Surrogate-model predictions

| compound | case | method | Eb (energy cost of separating the pair) for neutral defects [eV] |
|---|---|---|---|
| monoclinic hafnium(IV) oxide | defect pair of antisite O on the Hf sublattice and the vanadium interstitial | surrogate HSE06 | 4.19 |